{"compound": "melt-quenched amorphous Sr–Hf–Al–Nb–O (14.2 at.% Sr, 13.4 at.% Hf, 10.3 at.% Al, 1.6 at.% Nb and 60.5 at.% O)", "method": "ML-r²SCAN+rVV10", "remark": "a learned potential made the glass", "mass per unit volume [g/cm^3]": 5.82}
{"compound": "YAl4N5", "space_group": "R3m, #160", "system": "neutral nitrogen vacancy defect, nitrogen chemical potential at its upper limit", "method": "ML-r²SCAN", "formation enthalpy [eV]": 3.12}
{"compound": "Al5Cr2O8F2", "space_group": "P1", "method": "ML-r²SCAN+rVV10", "E_form [eV per atom]": -3.01}
{"compound": "NiAuIn2", "space_group": "Imm2, #44", "method": "ML-r²SCAN", "predicted Eg [eV]": 0.00}
{"compound": "Ta (110)/monolayer ZrS2 contact", "method": "ML-r²SCAN+rVV10 with HSE06 band edges", "remark": "this method failed a lab check", "electron Schottky barrier [eV]": 0.66}
{"compound": "Ba7SrSi6Sb2P2O14", "space_group": "Cmc2_1, #36", "method": "ML-r²SCAN", "remark": "without LO-TO splitting", "top zone-centre optical mode [cm-1]": 1018}
{"compound": "melt-quenched amorphous Si–La–Hf–O (22.4 at.% Si, 6.9 at.% La, 5.2 at.% Hf and 65.5 at.% O)", "method": "ML-r²SCAN+rVV10", "remark": "a learned potential made the glass", "Young's modulus E [GPa]": 74}
{"compound": "Y2VIr4Sn3", "space_group": "P-4m2, #115", "method": "ML-r²SCAN", "plasma energy ħω_p [eV]": 2.19}
{"compound": "melt-quenched amorphous GaTeSe (atomic ratio Ga:Te:Se = 8:84:8)", "method": "an ML model of a learned potential", "density (d) [g/cm^3]": 5.61}
{"compound": "melt-quenched amorphous Sc–Al–Hf–Sr–O–N (18.4 at.% Sc, 9.9 at.% Al, 7.3 at.% Hf, 7.3 at.% Sr, 42.9 at.% O and 14.3 at.% N)", "method": "ML-r²SCAN with HSE06's shift", "remark": "a learned potential made the glass; this method failed a lab check", "predicted Tauc band gap [eV]": 3.94}
{"compound": "Hf2C (0001) surface", "space_group": "P-3m1, #164", "method": "ML-r²SCAN", "surface energy [J/m²]": 1.83}
{"compound": "monolayer MoTe2 on Rh(100)", "method": "ML-r²SCAN+rVV10", "Wad (unrelaxed) [J/m²]": 1.78}
{"compound": "Zn (0001) on top of AlF3 (11−20)", "method": "ML-r²SCAN+rVV10", "remark": "this method failed a lab check", "reversible work per unit area to separate the interface into two free surfaces [J/m²]": 0.22}
{"compound": "Rb2WF6", "space_group": "P-3m1, #164", "method": "ML-r²SCAN+U", "predicted Eg [eV]": 2.22}
{"compound": "Zn2Al2PN5", "space_group": "Pna21", "method": "ML-r²SCAN+rVV10", "electron effective mass [mₑ]": 0.37}
{"compound": "Ba2Sr2SiSe2", "space_group": "R3m, #160", "system": "neutral silicon vacancy defect, silicon chemical potential at its upper limit", "method": "ML-r²SCAN", "formation enthalpy [eV]": 1.77}
{"compound": "monolayer MoTe2 with an amorphous Sm0.6Y0.4O1.5 overlayer", "method": "ML-r²SCAN with hybrid band edges", "remark": "a learned potential made the glass; this method failed a lab check; 4f levels left out", "conduction band offset (Sm0.6Y0.4O1.5 minus MoTe2) [eV]": 2.77}
{"compound": "Mg4Te3S", "space_group": "Pmma, #51", "system": "tellurium vacancy defect, Δμ at the growth limit of lowest defect ΔHf", "method": "ML-r²SCAN+rVV10 with HSE06 band edges", "remark": "further charges may be stable", "defect formation energy with EF halfway between the VBM and CBM [eV]": 1.52}
{"compound": "C9H9N3O4", "space_group": "P-1, #2", "method": "ML-r²SCAN", "εs": 4.50}
{"compound": "InGaAs2 (100) [zincblende (110)] on 4H SiC (0001)B, coincidence cell 2", "method": "ML-r²SCAN+rVV10 with HSE06 band edges", "VBO (InGaAs2 − SiC) [eV]": 1.11}
{"compound": "LaGaO3/LaAlO3 on PbZr0.5Ge0.5O3(001)", "method": "an ML model of a dielectric-dependent hybrid+SOC", "remark": "this method failed a lab check", "CBO (LaAlO3 − LaGaO3) [eV]": -0.12}
{"compound": "K2SnSe3", "space_group": "P-1", "system": "Sn vacancy", "method": "ML-HSE", "remark": "further charges may be stable", "(+1/0) donor level above the valence band [eV]": 0.77}
{"compound": "AgNiSi", "space_group": "Pnma", "system": "neutral Ag vacancy, Ag-rich", "method": "ML-r²SCAN", "formation enthalpy [eV]": 0.43}
{"compound": "Ta6Te3W4S19", "space_group": "P-6m2, #187", "method": "ML-HSE", "predicted Eg [eV]": 0.00}